Calculated results with some random noise added

At the approximate HSE06 level, a complex of C on the Si sublattice and the O_i defect at nearest-neighbour separation in α-quartz SiO2 [P3221] (remark: C_Si–O_i(-2) is lower with its parts further apart) shows a binding energy (positive if they attract) (C_Si(0) + O_i(-2) → C_Si–O_i(-2)) of 0.42 eV.
According to approximate HSE06, the nearest-neighbour pair of the O vacancy and Zr at a site normally held by Hf in monoclinic HfO2 [P21/c] has a transition level above valence band (+1/0) of 4.1 eV.